Values estimated by a neural network for possibly hypothetical materials

## La5Cu2Ag [I4/mcm]
ML-r2SCAN meta-GGA results
energy of formation: -0.12 eV/atom

## Ca1 Co1 Li1 O12 P3 V2 [Cc]
ML-r2SCAN+U results
energy of formation: -2.58 eV/atom

## C10H12MnN2O6 [C2/c]
ML-r2SCAN+rVV10 results
energy of formation: -0.55 eV/atom

## C2 V3 [Fddd]
ML-r2SCAN meta-GGA results
energy of formation: -0.57 eV/atom

## PdAu2Ge6 [Immm]
ML-r2SCAN meta-GGA results
energy of formation: 0.07 eV/atom

## Li5SbS3I2 [Pnnm]
ML-rev-vdW-DF2 results
energy of formation: -1.09 eV/atom

## Ga1 Te5 Zr4 [P4/mmm]
ML-r2SCAN meta-GGA results
energy of formation: -0.84 eV/atom

## Hf5TaC5 [C2/m]
ML-r2SCAN meta-GGA results
energy of formation: -0.94 eV/atom